Values estimated by a neural network for possibly hypothetical materials:

ML-r²SCAN+U run on BiAlMoO6 (Pna2_1) (remark: without LO-TO splitting) finished: highest zone-center phonon = 909 cm⁻¹
an ML model of a learned potential run on a-Ga18Ge5Se71Si6 finished: density = 4.12 g/cm³
ML-r²SCAN+rVV10 run on AgInZrS4 (P4_122), (1 1 0) surface plane finished: ionization energy = 5.93 eV
ML-DFT-r2SCAN run on LaBi3Te6 (C2/m), (2 0 -1) surface plane finished: ionization energy = 5.45 eV
ML-DFT-r2SCAN run on Pd, dilute As impurity finished: heat of solution from its element = -0.95 eV
ML-DFT-HSE06 run on C11H14N2O4 (P2_1) finished: estimated band gap = 4.14 eV
ML-DFT-r2SCAN run on Cu3B7O13Cl (P-1), at 300 K finished: isotopically pure lattice thermal conductivity = 3.09 W/(m K)
ML-DFT-r2SCAN run on GaN(0001)/ScSi interface finished: interface energy = -0.37 J/m²
ML-r²SCAN with HSE06 band edges run on YWN3 (C2/c), substitutional calcium impurity at the nitrogen site (Ca_N), growth conditions giving the lowest defect formation energy (remark: further charges may be stable) finished: formation energy with Fermi level in mid gap = 2.70 eV
ML-r²SCAN+rVV10 with HSE06 band edges run on LiF(110) covered by Zn(0001) finished: electron barrier = 5.71 eV
ML-r²SCAN+rVV10 run on ML PtSe2/Os(10-10) interface finished: unrelaxed work of separation = 2.44 J/m²
ML-r²SCAN+rVV10 run on TiRuAs (P-62m), (21-31) surface plane finished: surface energy = 1.86 J/m²
ML-DFT-r2SCAN run on Zn2Ni5 (C2/c), (0 1 0) surface plane finished: work function = 4.60 eV
ML-r²SCAN+rVV10 run on BaPd2SnBi (P2_1/m) finished: estimated band gap = 0.00 eV
an ML model of a dielectric-dependent hybrid + SOC run on junction between β-Al0.25In0.25Ga1.5O3 and β-Al0.75Ga1.25O3 grown on β-Al1.5Ga0.5O3(010) (remark: this method failed a lab check) finished: hole barrier from the first layer into the second = 0.07 eV
ML-r²SCAN+rVV10 run on Rb2CeYAs8Se6S4 (P2/m) finished: estimated band gap = 0.60 eV
ML-r²SCAN+rVV10 run on a-C47Zr53 (ρ = 2.555 g/cm³) (remark: a learned potential made the glass) finished: formation energy = -0.36 eV/atom
ML-DFT-HSE06 run on LiMgNi3InO6 (C2/c) finished: estimated band gap = 4.01 eV
ML-DFT-r2SCAN run on MgCr3Si7 (R-3c) finished: formation energy = -0.08 eV per atom
ML-r²SCAN+D3 run on a-Ge18Se52Si30 (remark: a learned potential made the glass) finished: formation energy = -0.21 eV/atom
an ML model of a dielectric-dependent hybrid + SOC run on β-Al0.5In0.5GaO3/β-Al0.5Ga1.5O3 on β-Al1.5In0.5O3(001) (remark: this method failed a lab check) finished: electron barrier from the first layer into the second = 0.41 eV
ML-r²SCAN+rVV10 run on ML BiOCl/Y(10-10) interface finished: unrelaxed work of separation = 5.31 J/m²
ML-DFT-r2SCAN run on Zr2Pt2LuBi (I-42d), at 300 K finished: isotopically pure lattice thermal conductivity = 6.4 W/(m K)
ML-r²SCAN+rVV10 run on amorphous Zn72Zr28 oxide (remark: a learned potential made the glass) finished: density = 5.52 g/cm³